Estimated by a model fitted to DFT

We ran ML-predicted r²SCAN+rVV10 on body-centered cubic W (110) deposited on rhombohedral Ge<sub>4</sub>As<sub>2</sub>Te<sub>7</sub> (0001) (remark: this method failed a lab check: work of separation) and found that its ideal work of separation (W<sub>sep</sub>) is 2.03 J m-2.

We ran ML-predicted r²SCAN+rVV10 on face-centered cubic Rh (100) deposited on rhombohedral B<sub>6</sub>As (01-12) (remark: this method failed a lab check: work of separation) and found that its ideal work of separation (W<sub>sep</sub>) is 3.87 J m-2.

When P6/mmm TiB2(10-11) on P42/mnm CoF2(100) is calculated with ML-predicted r²SCAN+rVV10 (remark: this method failed a lab check: work of separation), the ideal work of separation (W<sub>sep</sub>) is 1.46 J m-2.

When barium nickelate (10-10) covered by La<sub>4</sub>Ti<sub>3</sub>O<sub>12</sub> (0001) is calculated with ML-predicted r²SCAN+rVV10, the ideal work of separation (W<sub>sep</sub>) is 1.02 J m-2.

When hexagonal LaZn<sub>5</sub> (10-10) deposited on WC-type ZrTe (10-10) is calculated with ML-predicted r²SCAN+rVV10, the ideal work of separation (W<sub>sep</sub>) is 1.35 J m-2.

We ran ML-predicted r²SCAN+rVV10 on Fm-3m KCl(100) on I-42m Cu2HgSiTe4(001) and found that its ideal work of separation (W<sub>sep</sub>) is 0.3 J m-2.

When cubic TbHg (110) deposited on orthorhombic IrGe (001) is calculated with ML-predicted r²SCAN+rVV10, the ideal work of separation (W<sub>sep</sub>) is 2.84 J m-2.

We ran ML-predicted r²SCAN+rVV10 on hexagonal Ti (10-10) deposited on orthorhombic GeSe (100) (remark: this method failed a lab check: work of separation) and found that its ideal work of separation (W<sub>sep</sub>) is 2.89 J m-2.

When orthorhombic YFeO<sub>3</sub> (001) deposited on orthorhombic GeSe (001) is calculated with ML-predicted r²SCAN+rVV10, the ideal work of separation (W<sub>sep</sub>) is 0.73 J m-2.

We ran ML-predicted r²SCAN+rVV10 on cubic NiAl (110) deposited on MAX-phase Ti<sub>2</sub>GaN (10-11) and found that its ideal work of separation (W<sub>sep</sub>) is 2.52 J m-2.

When A15 W (100) deposited on monoclinic TaAs<sub>2</sub> (20-1) is calculated with ML-predicted r²SCAN+rVV10, the ideal work of separation (W<sub>sep</sub>) is 3.6 J m-2.

We ran ML-predicted r²SCAN+rVV10 on cubic MgPd (110) deposited on cubic ScPt (111) and found that its ideal work of separation (W<sub>sep</sub>) is 2.53 J m-2.

We ran ML-predicted r²SCAN+rVV10 on tetragonal MnO<sub>2</sub> (100) deposited on cubic Ge (100) and found that its ideal work of separation (W<sub>sep</sub>) is 1.76 J m-2.

When P-3m1 SiTe2(0001) on P42/mnm MgF2(110) is calculated with ML-predicted r²SCAN+rVV10 (remark: this method failed a lab check: work of separation), the ideal work of separation (W<sub>sep</sub>) is 0.21 J m-2.

We ran ML-predicted r²SCAN+rVV10 on F-43m TiPtGe(110) on F-43m TiCoSb(110) and found that its ideal work of separation (W<sub>sep</sub>) is 4.51 J m-2.

When R-3m CsICl2(01-12) on P63/mmc Zr2N2S(0001) is calculated with ML-predicted r²SCAN+rVV10, the ideal work of separation (W<sub>sep</sub>) is 0.3 J m-2.

We ran ML-predicted r²SCAN+rVV10 on 3C-Ag (100) deposited on cubic CdS (100) (remark: this method failed a lab check: work of separation) and found that its ideal work of separation (W<sub>sep</sub>) is 0.99 J m-2.

We ran ML-predicted r²SCAN+rVV10 on Pm-3m YZn(100) on Pnma Ni3B(001) and found that its ideal work of separation (W<sub>sep</sub>) is 4 J m-2.

When hexagonal Ru (0001) deposited on monoclinic Pt<sub>3</sub>Si (10-1) is calculated with ML-predicted r²SCAN+rVV10, the ideal work of separation (W<sub>sep</sub>) is 3.92 J m-2.

When cubic LaRh<sub>2</sub> (111) deposited on TiSi<sub>2</sub> (001) [Fddd] is calculated with ML-predicted r²SCAN+rVV10, the ideal work of separation (W<sub>sep</sub>) is 3.06 J m-2.

When tetragonal Ca<sub>2</sub>ZnN<sub>2</sub> (001) deposited on tetragonal Cu<sub>2</sub>CdSnS<sub>4</sub> (001) is calculated with ML-predicted r²SCAN+rVV10, the ideal work of separation (W<sub>sep</sub>) is 0.86 J m-2.

We ran ML-predicted r²SCAN+rVV10 on hexagonal Zr<sub>5</sub>Ge<sub>3</sub> (0001) deposited on CuAu-I-type MnPt (110) and found that its ideal work of separation (W<sub>sep</sub>) is 3.51 J m-2.

When ReO3-type ScF<sub>3</sub> (110) deposited on trigonal La<sub>2</sub>O<sub>3</sub> (0001) is calculated with ML-predicted r²SCAN+rVV10, the ideal work of separation (W<sub>sep</sub>) is 1.19 J m-2.

We ran ML-predicted r²SCAN+rVV10 on cubic YMg (110) deposited on D03-ordered Fe<sub>3</sub>Al (100) and found that its ideal work of separation (W<sub>sep</sub>) is 2.64 J m-2.